Surrogate-model predictions

compound & symmetry & case & method & remark & result \\
\hline
ZnSe & F-43m & Sn migration by the vacancy mechanism, zinc-blende, on Zn's site, paired with a vacancy of Zn, charge 0 & ML-r2SCAN & - & migration barrier 1.75 eV \\
2H-MoS2 & P63/mmc & Li on Mo's site next to Re on Mo's site & ML-estimated HSE06 & shallow levels aren't counted & (2-/-) double acceptor level above the valence band 0.66 eV \\